Machine-learning estimates, not calculations

ZnSnAs2 (110) [I-42d]/WS2 (0001) [P6_3/mmc] interface | ML-predicted r²SCAN+rVV10 | interface separation energy 0.23 J/m2
F-43m BAs(111)B on Imma Ca3GeO(110) | ML-predicted r²SCAN+rVV10 | interface separation energy 1.88 J/m2
Nb3B2 (100) [P4/mbm]/AlF3 (11-20) [R-3c] interface | ML-predicted r²SCAN+rVV10 (remark: this method failed a lab check: work of separation) | interface separation energy 0.91 J/m2
P-3m1 PtSe2(0001) on P-6m2 MoP(10-11) | ML-predicted r²SCAN+rVV10 | interface separation energy 1.33 J/m2
Na2HgO2 (110) [I4/mmm]/PbTe (100) [Fm-3m] interface | ML-predicted r²SCAN+rVV10 | interface separation energy 0.48 J/m2
LaCuOS (001) [P4/nmm]/InP (110) [F-43m] interface | ML-predicted r²SCAN+rVV10 | interface separation energy 1.1 J/m2
film of La (001) on MgF2 (101) | ML-predicted r²SCAN+rVV10 (remark: this method failed a lab check: a work of adhesion's change between two substrates) | work of interfacial separation per unit area 0.71 J/m2
LiO (10-12) [P6_3/mmc]/GaO2H (100) [Pnma] interface | ML-predicted r²SCAN+rVV10 | interface separation energy 1.71 J/m2
R-3c Ni3C(01-12) on Cmc21 Al4CO4(110) | ML-predicted r²SCAN+rVV10 (remark: this method failed a lab check: work of separation) | interface separation energy 1.39 J/m2
Cmcm FeAl6(111) on P3221 SiO2(10-11) | ML-predicted r²SCAN+rVV10 (remark: this method failed a lab check: work of separation) | interface separation energy 2.09 J/m2
LaPb3 (111) [Pm-3m]/RbLuO2 (0001) [R-3m] interface | ML-predicted r²SCAN+rVV10 (remark: this method failed a lab check: work of separation) | interface separation energy 0.43 J/m2
Cmcm ScGe(001) on P-3m1 CaI2(0001) | ML-predicted r²SCAN+rVV10 (remark: this method failed a lab check: work of separation) | interface separation energy 0.29 J/m2